Estimates from a network trained on simulations for known or invented materials (not first-principles results)

When nitrogen replacing sulfur (N_S) in Cu₂BeSiS₄ (space group I4̄2m) is calculated with ML-r2SCAN with HSE06 band edges (remark: further charges may be stable), the (-/0) level relative to the valence band maximum is 0.63 eV.